Machine-learning estimates, not calculations

Crystal & System & Method & Remark & Acceptor ionization energy (0/−1) [eV] \\
\hline
baddeleyite-type HfO$_2$ & Co–Ba defect pair (Co$_{\mathrm{i}}$–Ba$_{\mathrm{Hf}}$) & ML-estimated hybrid DFT (HSE06) & shallow levels aren't counted & 3.27 \\